Machine-learning estimates, not calculations

* Fm-3m Pt(110) on Fm-3m Ag(110): estimated r2SCAN+rVV10 separation work 3.81 J m⁻²
* Pm-3m NdCd(110) on Pnma NaMgF3(010): estimated r2SCAN+rVV10 (remark: this method failed a lab check: work of separation) separation work 0.73 J m⁻²
* TiSi2(001) [Fddd] on a TaP(001) [I41md] substrate: estimated r2SCAN+rVV10 separation work 4.6 J m⁻²
* HoTl(110) [Pm-3m] on a NbAs(103) [I41md] substrate: estimated r2SCAN+rVV10 separation work 2.15 J m⁻²
* Hf5Ge3(0001) [P63/mcm] on a La2O2Te(101) [I4/mmm] substrate: estimated r2SCAN+rVV10 (remark: this method failed a lab check: work of separation) separation work 1.62 J m⁻²
* YSF(0001) [P63/mmc] on an Ac2O3(0001) [P-3m1] substrate: estimated r2SCAN+rVV10 separation work 1.43 J m⁻²
* Fm-3m Ir2P(111) on Cmcm TiSi2(001): estimated r2SCAN+rVV10 separation work 3.94 J m⁻²
* NdCd(100) [Pm-3m] on a LiPb(10-11) [R-3m] substrate: estimated r2SCAN+rVV10 separation work 1.85 J m⁻²
* TiAl(001) [P4/mmm] on a CaCrO4(101) [I41/amd] substrate: estimated r2SCAN+rVV10 (remark: this method failed a lab check: work of separation) separation work 3.55 J m⁻²
* I-42d MgGeP2(100) on Pbcm CaNb2O4(010): estimated r2SCAN+rVV10 separation work 1.16 J m⁻²
* Cmce Ba2PdF6(100) on Fm-3m GeTe(100): estimated r2SCAN+rVV10 separation work 0.58 J m⁻²
* HoTl(100) [Pm-3m] on an YNiSb(110) [F-43m] substrate: estimated r2SCAN+rVV10 (remark: this method failed a lab check: work of separation) separation work 2.32 J m⁻²
* Ti(10-10) [P63/mmc] on an In2Ge2O7(110) [C2/m] substrate: estimated r2SCAN+rVV10 (remark: this method failed a lab check: work of separation) separation work 4.45 J m⁻²
* AlN(0001)B [P63mc] on a Sb2Te2Se(0001) [R-3m] substrate: estimated r2SCAN+rVV10 separation work 0.57 J m⁻²
* PtIn2(111) [Fm-3m] on a CaMg2Sb2(0001) [P-3m1] substrate: estimated r2SCAN+rVV10 (remark: this method failed a lab check: work of separation) separation work 1.49 J m⁻²
* HfW2(111) [Fd-3m] on a CaZn2P2(0001) [P-3m1] substrate: estimated r2SCAN+rVV10 (remark: this method failed a lab check: work of separation) separation work 3.02 J m⁻²
* Lu(10-10) [P63/mmc] on a MgTe(10-10) [P63mc] substrate: estimated r2SCAN+rVV10 (remark: this method failed a lab check: work of separation) separation work 1.33 J m⁻²
* In(001) [I4/mmm] on a PrN(100) [Fm-3m] substrate: estimated r2SCAN+rVV10 (remark: this method failed a lab check: work of separation) separation work 0.84 J m⁻²
* TaO2(101) [P42/mnm] on a HfSe2(0001) [P-3m1] substrate: estimated r2SCAN+rVV10 (remark: this method failed a lab check: work of separation) separation work 0.62 J m⁻²
* VH2(111) [Fm-3m] on a SrBiO3(011) [P21/c] substrate: estimated r2SCAN+rVV10 (remark: this method failed a lab check: work of separation) separation work 1.91 J m⁻²
* Pm-3m LaPd3(110) on P-6m2 WC(10-10): estimated r2SCAN+rVV10 separation work 3.39 J m⁻²
* I41md TaP(001) on Pnma ZrPtGe(001): estimated r2SCAN+rVV10 separation work 4.43 J m⁻²
* P-3m1 Ni2In3(01-11) on I-42d ZnSiAs2(110): estimated r2SCAN+rVV10 (remark: this method failed a lab check: work of separation) separation work 1.28 J m⁻²
* YN(100) [Fm-3m] on a Sr3BiN(100) [Pm-3m] substrate: estimated r2SCAN+rVV10 separation work 0.7 J m⁻²